Source of all values: a machine-learned model estimating the named method's output, not calculations or measurements. Some random noise has been added.

Method: ML-predicted HSE06; property: pair binding energy; structure: the Sn_Ge substitutional defect paired with Fe occupying one Si site at nearest-neighbour distance in SiGe (remark: all defects neutral); value: 0.1 eV.
Going by ML-predicted r2SCAN, the interfacial work of separation for CuPd(110) deposited over 12.6 atoms of Al per square nanometre on WO3(010) (monoclinic tungsten trioxide structure) (remark: not checked against measurements) should be 1.7 J/m2.
The ML-predicted r2SCAN+rVV10 number for the relaxed work of separation of the Os(0001)/tetragonal zirconia-type HfO2(101) boundary decorated with 8.9 atoms/nm² of Mn (remark: this method failed a lab check: a work of adhesion's change between two substrates) is 2.9 J/m².
Question: For the Nb(110)-on-FeB-type HfSi(210) interface carrying Cl at a dose of 1.2e15 cm^-2 (remark: not checked against measurements), what is the relaxed interfacial work of separation in ML-predicted r2SCAN? Answer: 0.6 J/m².
For the Ir/Si(111) interface with an interstitial Zr atom (remark: an idealized interface), the segregation energy (best interface site versus semiconductor bulk, negative values favour pile-up) at the ML-predicted r2SCAN level of theory is -2.44 eV.
Going by ML-predicted HSE06, the pair binding strength (energy by which the neutral pair lies below its separate neutral constituents) for the Sc_i defect with a single Cr interstitial as its nearest neighbour in rutile TiO2 should be -0.3 eV.
The ML-predicted HSE06 incremental binding energy (separate cluster and interstitial minus the combined complex, all neutral) for the defect in germanium made by adding the Pd_i defect to a vacancy decorated with two Be on adjacent substitutional sites is 3.2 eV.
For interstitial vanadium placed at the YGa2 (relaxed from COD 1523117)-on-Si(111) interface (remark: an idealized interface), we find the ML-predicted r2SCAN bulk-to-interface transfer energy (dopant energy at the best interface site minus that in the semiconductor) to be -0.87 eV.
ML-predicted r2SCAN predicts the minimum segregation energy (interface minus semiconductor interior, at the most favourable site) for the Nb2Se/Si(001) interface with substitutional Ge on the Si site (remark: an idealized interface) to be -0.2 eV.
If you need the binding energy (energy released when two neutral defects form a neutral pair) for an interstitial S atom taken up by a vacant O site in ZrSiO4, ML-predicted HSE06 gives about 7.76 eV.
